Estimates from a network trained on simulations for materials that may not exist.

When the 4H-SiC–a-Si₀.₆In₀.₄O₁.₁N₀.₄₇ interface is calculated with ML-r²SCAN with hybrid band edges (remark: a learned potential made the glass; this method failed a lab check), the CBO (Si₀.₆In₀.₄O₁.₁N₀.₄₇ − 4H-SiC) is -0.5 eV.
When amorphous Si0.6Al0.4O1.31N0.33 on monolayer MoS2 is calculated with ML-r²SCAN with hybrid band edges (remark: a learned potential made the glass; this method failed a lab check), the CBO (Si₀.₆Al₀.₄O₁.₃₁N₀.₃₃ − MoS₂) is 2.5 eV.
When the GaN–a-Ta₀.₈B₀.₂O₂.₃ interface is calculated with ML-r²SCAN with hybrid band edges (remark: a learned potential made the glass; this method failed a lab check), the CBO (Ta₀.₈B₀.₂O₂.₃ − GaN) is 1.3 eV.
When amorphous Sr0.6Hf0.4O1.4 on 3C-SiC is calculated with ML-r²SCAN with hybrid band edges (remark: a learned potential made the glass; this method failed a lab check), the CBO (Sr₀.₆Hf₀.₄O₁.₄ − 3C-SiC) is 2.7 eV.
When the GaN–a-Zr₀.₇Ga₀.₃O₁.₈₅ interface is calculated with ML-r²SCAN with hybrid band edges (remark: a learned potential made the glass; this method failed a lab check), the CBO (Zr₀.₇Ga₀.₃O₁.₈₅ − GaN) is 1.4 eV.
We ran ML-r²SCAN with hybrid band edges on the 4H-SiC–a-CaHfO₃ interface (remark: a learned potential made the glass; this method failed a lab check) and found that its CBO (CaHfO₃ − 4H-SiC) is 0.3 eV.
We ran ML-r²SCAN with hybrid band edges on the 1L MoTe₂–a-BYO₃ interface (remark: a learned potential made the glass; this method failed a lab check) and found that its CBO (BYO₃ − MoTe₂) is 2.7 eV.
We ran ML-r²SCAN with hybrid band edges on the InGaAs₂–a-AlBO₃ interface (remark: a learned potential made the glass; this method failed a lab check) and found that its CBO (AlBO₃ − InGaAs₂) is 4.2 eV.
When the 4H-SiC–a-Ti₀.₈Mg₀.₂Te₁.₅₄N₀.₁₇ interface is calculated with ML-r²SCAN with hybrid band edges (remark: a learned potential made the glass; this method failed a lab check), the CBO (Ti₀.₈Mg₀.₂Te₁.₅₄N₀.₁₇ − 4H-SiC) is 0.3 eV.
When amorphous Ta0.6Ga0.4O2.1 on Ga2AsSb is calculated with ML-r²SCAN with hybrid band edges (remark: a learned potential made the glass; this method failed a lab check), the CBO (Ta₀.₆Ga₀.₄O₂.₁ − Ga₂AsSb) is 1.8 eV.
We ran ML-r²SCAN with hybrid band edges on the GaN–a-P₀.₉Hf₀.₁O₂.₄₅ interface (remark: a learned potential made the glass; this method failed a lab check) and found that its CBO (P₀.₉Hf₀.₁O₂.₄₅ − GaN) is 4.8 eV.
We ran ML-r²SCAN with hybrid band edges on the In₂AsP–a-AlYO₃ interface (remark: a learned potential made the glass; this method failed a lab check) and found that its CBO (AlYO₃ − In₂AsP) is 3.1 eV.
When the 4H-SiC–a-Dy₂Si₂O₇ interface is calculated with ML-r²SCAN with hybrid band edges (remark: a learned potential made the glass; this method failed a lab check; 4f levels left out), the CBO (Dy₂Si₂O₇ − 4H-SiC) is 1.6 eV.
When the GaN–a-Si₀.₈Y₀.₂O₁.₉ interface is calculated with ML-r²SCAN with hybrid band edges (remark: a learned potential made the glass; this method failed a lab check), the CBO (Si₀.₈Y₀.₂O₁.₉ − GaN) is 3.6 eV.
We ran ML-r²SCAN with hybrid band edges on the 4H-SiC–a-TaO₁.₈₂N₀.₄₅ interface (remark: a learned potential made the glass; this method failed a lab check) and found that its CBO (Ta₁O₁.₈₂N₀.₄₅ − 4H-SiC) is -0.1 eV.
When the SiGe–a-Si₀.₉Hf₀.₁O₂ interface is calculated with ML-r²SCAN with hybrid band edges (remark: a learned potential made the glass; this method failed a lab check), the CBO (Si₀.₉Hf₀.₁O₂ − SiGe) is 3.5 eV.